Compound & Space group & Functional & Refractive index along the c axis at 589 nm \\
\hline
BaZnOS & Cmcm & ML-r²SCAN shifted to the HSE06 gap & 2.20 \\
Y2BiFeO7 & Imma & ML-r²SCAN+U shifted to the HSE06 gap & 2.34 \\
orthorhombic Dy$_2$NiO$_4$ & No. 64 & ML-r²SCAN+U shifted to the HSE06 gap & 2.12 \\
rhombohedral CaB$_2$S$_4$ & No. 148 & ML-r²SCAN+rVV10 shifted to the HSE06 gap & 2.02 \\
monoclinic Ag$_2$AuCoF$_6$ & No. 12 & ML-r²SCAN shifted to the HSE06 gap & 2.24 \\
orthorhombic Cs$_2$KAlAs$_2$ & No. 72 & ML-r²SCAN+rVV10 shifted to the HSE06 gap & 3.12 \\
tetragonal NiBi$_2$O$_4$ & No. 141 & ML-r²SCAN+U shifted to the HSE06 gap & 2.41 \\
trigonal RbYGeCl$_6$ & No. 149 & ML-r²SCAN+rVV10 shifted to the HSE06 gap & 1.78 \\